Surrogate-model predictions

Within estimated r2SCAN+rVV10, Mg(0001) on Sn-ended Zr2SnC(0001) (211 MAX structure) (remark: this method has passed no lab check, and failed one on pairs that react) is found to have an ideal work of separation (W_sep) of 1.77 J m⁻².

an YbIn (111)/TbHg (110) stack was studied in estimated r2SCAN+rVV10, where its separation work equals 1.85 J m⁻².

P4/mmm FeNi(100) on P21/m V2O5(001) was studied in estimated r2SCAN+rVV10 (remark: this method failed a lab check: work of separation), where its separation work equals 2.72 J m⁻².

Within estimated r2SCAN+rVV10, a TiIr₃ (111)/SrHg (111) stack is found to have a separation work of 2.55 J m⁻².